ML-r²SCAN predicts that the (10-11) surface of barium yttrium tungsten telluride (BaY2WTe6) (space group P-3m1) has a work function of 4.8 eV.
ML-r2SCAN+rVV10 predicts that Ca2ZnSbN (space group P21/m) has a bulk modulus of 58 GPa.
ML-HSE predicts that Y7Fe2CuSbO18 (space group P-31c) has an electronic permittivity of 5.5.
ML-r2SCAN+rVV10 gives the (20-1) surface of Lu2SnO5 (space group C2/c) an ionization potential of 6.4 eV.